These calculated values have been blurred a little, so none is exact

compound; space group; system; theory; remark; result
β-Ga2O3; C2/m; C on O's site next to Hf on Ga's site; approximate DFT-HSE06; -; E_bind for Fermi energy at the conduction band edge (positive = bound) 0.34 eV
polar orthorhombic hafnia; Pca2_1; complex formed by an aluminum-on-hafnium substitution and an aluminum-on-hafnium substitution; approximate DFT-HSE06; the host may rearrange around Al_Hf–Al_Hf(0); E_bind for Al_Hf[0] + Al_Hf[0] ⇌ (Al_Hf-Al_Hf)[0] (positive = bound) 1.66 eV
gallium nitride; -; complex formed by a scandium-on-gallium substitution and a nitrogen vacancy; approximate DFT-HSE06; -; ε(+/0) − E_v 2.93 eV
β-silicon nitride; P6_3/m; complex formed by a carbon-on-nitrogen substitution and a germanium-on-silicon substitution; approximate DFT-HSE06; some electrons of C_N–Ge_Si(-3) may be the host's own; E_bind for C_N[−] + Ge_Si[2−] ⇌ (C_N-Ge_Si)[3−] (positive = bound) -1.34 eV
4H-silicon carbide; P6_3mc; complex formed by a germanium-on-silicon substitution and a vanadium-on-silicon substitution; approximate DFT-HSE06; -; ε(+/0) − E_v 1.61 eV
tetragonal zirconium silicate; I4_1/amd; complex formed by an aluminum-on-silicon substitution and an oxygen vacancy; approximate DFT-HSE06; -; E_bind for Al_Si[−] + V_O[0] ⇌ (Al_Si-V_O)[−] (positive = bound) -0.33 eV
monoclinic ordered Hf0.5Zr0.5O2; Pc; complex formed by a scandium-on-hafnium substitution and a scandium-on-hafnium substitution, ordered alloy structure; approximate DFT-HSE06; -; E_bind for Sc_Hf[−] + Sc_Hf[−] ⇌ (Sc_Hf-Sc_Hf)[2−] (positive = bound) -0.13 eV
bixbyite In2O3; Ia-3; Ga on In's site next to W on In's site; approximate DFT-HSE06; -; E_bind for Fermi level at the host's own trapped hole's level (positive = bound) 0.32 eV
tetragonal hafnium silicate; I4_1/amd; complex formed by a silicon-on-hafnium antisite defect and a titanium-on-hafnium substitution; approximate DFT-HSE06; Si_Hf–Ti_Hf(-4) may not be converged; ε(3−/4−) − E_v 6.33 eV
zinc-blende GaAs; F-43m; Se on As's site next to Te on As's site; approximate DFT-HSE06; -; E_bind for neutral defects (positive = bound) -0.73 eV
h-boron nitride; P6_3/mmc; complex formed by a carbon-on-boron substitution and an oxygen-on-nitrogen substitution; approximate DFT-HSE06; -; E_bind for C_B[−] + O_N[0] ⇌ (C_B-O_N)[−] (positive = bound) 1.97 eV
alpha-aluminum oxide; -; complex formed by a fluorine-on-oxygen substitution and an oxygen vacancy; approximate DFT-HSE06; F_O–v_O(-2) has rearranged away from the named sites; E_bind for Fermi energy at the conduction band edge (positive = bound) 1.17 eV